These calculated values have been blurred a little, so none is exact.

Evaluating the migration barrier (in all three dimensions) for Br hopping between interstitial positions in bixbyite Sc2O3 (q = -1) (remark: In r2SCAN a form with the displaced host atom further from the guest, or the host further rearranged, lies up to 1.2 eV below the lowest compact form) with approximate DFT (r2SCAN) gives 1.7 eV.
Note on IrO2 on AlN(10-10) (remark: this method failed its lab check): electron barrier with approximate r²SCAN with HSE06 band edges is about 3.3 eV.
Within the approximate hybrid DFT (HSE06) approximation, the partition energy (inside Si0.5Ge0.5 less inside Si) for the Si0.5Ge0.5/Si(001) heterojunction with Sb on an interfacial Ge or Si site (1.69 × 10¹⁴ atoms per square centimeter) (remark: the alloy is an ordered stand-in) takes the value about 0.06 eV.
For the electron barrier from the first layer into the second for the junction between Si1−xSnx (x = 0.09375) and Si1−xGex (x = 0.28125), strained to Si (001), the approximate HSE06+SOC value is 0.07 eV.
With the approximate HSE06+SOC functional, the electron barrier from the first layer into the second for the junction between AlxGa1−xAs (x = 0.375) and GaAs1−xPx (x = 0.3125), strained to GaAs (001) works out to about -0.2 eV.
Entry for Fe_Al or Fe_Ga at the AlAs/GaAs(001) interface (1.56 × 10¹⁴ atoms per square centimeter): approximate DFT (r2SCAN) shift of the band offsets (AlAs less GaAs) = about 0.06 eV.
The approximate r²SCAN+rVV10 with HSE06 band edges valence offset (film less substrate) for an I4_1/a BaMoO4(001)/F-43m AlP(100) stack is -3.7 eV.
Approximate hybrid DFT (HSE06) transition level above valence band (+3/+1) for B on Al's site next to a vacancy of Al in wurtzite AlN (P63mc) (remark: B_Al–v_Al(+3) can rearrange into a lower defect; the host may rearrange around B_Al–v_Al(+3); B_Al–v_Al can rearrange into a lower defect): about -0.01 eV.
If approximate r²SCAN with HSE06 band edges is used for Ge(110) contacted by Er3Si5 (remark: 4f levels left out), the resulting electron barrier is 0.55 eV.
